compound	symmetry	method	visible light transmittance of a 10 nm film [%]
SnGaTm6	P4/mmm	ML-r2SCAN meta-GGA	29
Pd3Mg7	C2/m	ML-r2SCAN meta-GGA	35
Pd2CuGa	P4/mmm	ML-r2SCAN meta-GGA	24
ScNiAgAs3	P-42m	ML-r2SCAN meta-GGA	29
CuTi4N2	Cmcm	ML-r2SCAN meta-GGA	26
GaInY	P-62m	ML-r2SCAN meta-GGA	17
MgZr2Zn3	P4/mmm	ML-r2SCAN meta-GGA	24
Ga2YZr5	Immm	ML-r2SCAN meta-GGA	23
hcp erbium	-	ML-r2SCAN meta-GGA	24
AlIr3Ti2	Cmmm	ML-r2SCAN meta-GGA	21
PdBi7Fe2Ba	Im-3	ML-r2SCAN+rVV10	19
Nb2TiS6	C2/m	ML-r2SCAN+rVV10	54
Ca2Te8AsPtAu2	P4/mbm	ML-r2SCAN+rVV10	32
V2Te5Ir6Se2S18	P-31m	ML-r2SCAN+rVV10	38
LaCo2Sb	R-3m	ML-r2SCAN meta-GGA	31
Pd3BMg	Pm-3m	ML-r2SCAN meta-GGA	25
Au8Sn6Ni12Mg2Ca9	R-3m	ML-r2SCAN meta-GGA	34
Al4Ru5Zn	P4/mmm	ML-r2SCAN meta-GGA	59
In10Ru2La	Cmmm	ML-r2SCAN meta-GGA	16
Ir8Zn3MgLa12	P4/mmm	ML-r2SCAN meta-GGA	28
Al2Pt2Si	P-3m1	ML-r2SCAN meta-GGA	32
TiHfB2	Amm2	ML-r2SCAN meta-GGA	30
Nb8W2Cr	C2/m	ML-r2SCAN meta-GGA	18
Au8Pd7ZnCa32	Pmmm	ML-r2SCAN meta-GGA	48